# Properties predicted by machine learning for real and hypothetical materials (not first-principles results)

formula & symmetry & theory & result \\
\hline
monoclinic SSe$_{2}$Zn$_{3}$(13$\bar{3}$) slab & Cc, monoclinic & ML-r2SCAN meta-GGA & surface energy 0.5 J/m2 \\
tetragonal AgBa$_{2}$O$_{6}$Pu & I4/m, tetragonal & ML-r2SCAN+U and HSE06 & electronic permittivity 5.2 \\